Estimated by a model fitted to DFT

Within ML-r²SCAN+rVV10, I4/mmm NbPd3(001) with a P63/mmc Re(10-10) overlayer is found to have an interfacial work of separation of 5.46 J m-2.
WC-terminated W2C(110) with a Cr(110) overlayer was studied in ML-r²SCAN+rVV10 (remark: this method has passed no lab check, and failed one on pairs that react), where its interfacial work of separation equals 4.47 J m-2.
Within ML-r²SCAN+rVV10, P63/mmc Tb(0001) on I4/mmm Ca4As2O(001) (remark: this method failed a lab check: work of separation) is found to have an interfacial work of separation of 1.22 J m-2.
Within ML-r²SCAN+rVV10, Fm-3m ZrB12(111) with a P6/mmm NbB2(0001) overlayer is found to have an interfacial work of separation of 7.95 J m-2.
P63/mmc Tc(10-10) with a R-3m Y2C(0001) overlayer was studied in ML-r²SCAN+rVV10, where its interfacial work of separation equals 3.36 J m-2.
I4/mmm VNi3(101) with a P63/mmc Mo2GaC(0001) overlayer was studied in ML-r²SCAN+rVV10, where its interfacial work of separation equals 5.49 J m-2.
Within ML-r²SCAN+rVV10, F-43m NbRuSb(110) with a P63/mmc Cr2AlC(0001) overlayer (remark: this method failed a lab check: work of separation) is found to have an interfacial work of separation of 4.09 J m-2.
Fm-3m SrO(100) with a P-3m1 Ta2C(01-11) overlayer was studied in ML-r²SCAN+rVV10 (remark: this method failed a lab check: work of separation), where its interfacial work of separation equals 0.96 J m-2.
Pn-3m Cu2O(110) with a Pm-3m PaIr3(100) overlayer was studied in ML-r²SCAN+rVV10 (remark: this method failed a lab check: work of separation), where its interfacial work of separation equals 2.74 J m-2.
Within ML-r²SCAN+rVV10, P-3m1 SiTe2(0001) on F-43m ZnS(110) (remark: this method failed a lab check: work of separation) is found to have an interfacial work of separation of 0.2 J m-2.
TaN-terminated ε-TaN-structured TaN(11−21) with a CuAu(101) overlayer was studied in ML-r²SCAN+rVV10 (remark: this method has passed no lab check, and failed one on pairs that react), where its interfacial work of separation equals 2.55 J m-2.
Within ML-r²SCAN+rVV10, Fm-3m LaMg3(110) on Fm-3m ZrB12(100) is found to have an interfacial work of separation of 2.94 J m-2.
Within ML-r²SCAN+rVV10, Immm Li2PdO2(001) with a Fddd RuAl2(111) overlayer is found to have an interfacial work of separation of 1.99 J m-2.
Imm2 Cu2GeTe3(121) with a P-6m2 NbN(10-11) overlayer was studied in ML-r²SCAN+rVV10, where its interfacial work of separation equals 2.38 J m-2.
anatase-structured TiO2(101) with a Ti(0001) overlayer was studied in ML-r²SCAN+rVV10 (remark: this method failed a lab check: a work of adhesion's change between two substrates), where its interfacial work of separation equals 3.26 J m-2.
Within ML-r²SCAN+rVV10, I4/mmm ZrH2(101) with a P4/mmm CoPt(001) overlayer is found to have an interfacial work of separation of 3.55 J m-2.
Pca21 ZrO2(110) with a Pnma LaLuO3(100) overlayer was studied in ML-r²SCAN+rVV10, where its interfacial work of separation equals 1.88 J m-2.
Within ML-r²SCAN+rVV10, Pm-3m TlBr(110) with a Pbam PbZrO3(001) overlayer is found to have an interfacial work of separation of 0.6 J m-2.
Within ML-r²SCAN+rVV10, Mo5Si3(101) with a Pd(001) overlayer (remark: this method has passed no lab check, and failed one on pairs that react) is found to have an interfacial work of separation of 4.3 J m-2.
Within ML-r²SCAN+rVV10, Pnma Cr3C2(100) on P-4m2 AlInP2(112) [zincblende (110)] (remark: this method failed a lab check: work of separation) is found to have an interfacial work of separation of 2.87 J m-2.
Within ML-r²SCAN+rVV10, P6/mmm YSi2(10-10) on I-42d AgInSe2(101) (remark: this method failed a lab check: work of separation) is found to have an interfacial work of separation of 0.87 J m-2.
Within ML-r²SCAN+rVV10, P63/mcm Sc5Si3(0001) on Pnma HfSi(001) is found to have an interfacial work of separation of 2.89 J m-2.
Within ML-r²SCAN+rVV10, R-3m RbDyO2(0001) with a Pbcn Mo2C(101) overlayer (remark: this method failed a lab check: work of separation) is found to have an interfacial work of separation of 0.53 J m-2.
Pm-3m LaAlO3(110) with an I4/mmm WSi2(101) overlayer was studied in ML-r²SCAN+rVV10 (remark: this method failed a lab check: work of separation), where its interfacial work of separation equals 1.57 J m-2.
Within ML-r²SCAN+rVV10, I4/mcm TlInTe2(100) with a Fddd TiSi2(010) overlayer (remark: this method failed a lab check: work of separation) is found to have an interfacial work of separation of 0.89 J m-2.
P63/mmc LaSeF(10-12) with a Pnnm PtGe2(010) overlayer was studied in ML-r²SCAN+rVV10 (remark: this method failed a lab check: work of separation), where its interfacial work of separation equals 0.94 J m-2.
Pt(001) on SiO2(001) (α-cristobalite structure) was studied in ML-r²SCAN+rVV10 (remark: this method failed a lab check: a work of adhesion's change between two substrates), where its interfacial work of separation equals 1.85 J m-2.
I4/mmm TiGa3(101) with a Fm-3m Cu(100) overlayer was studied in ML-r²SCAN+rVV10, where its interfacial work of separation equals 2.92 J m-2.
Pnma Co2Si(001) with an I4/mmm TiAl3(101) overlayer was studied in ML-r²SCAN+rVV10, where its interfacial work of separation equals 4.63 J m-2.
Within ML-r²SCAN+rVV10, Pm-3m LaAlO3(110) with a Pna21 CdP2(100) overlayer is found to have an interfacial work of separation of 0.98 J m-2.
Fm-3m Au(100) on Fm-3m PrH2(111) was studied in ML-r²SCAN+rVV10, where its interfacial work of separation equals 2.14 J m-2.
Within ML-r²SCAN+rVV10, Fm-3m ThO2(110) on R-3 CaSnO3(01-12) is found to have an interfacial work of separation of 1.36 J m-2.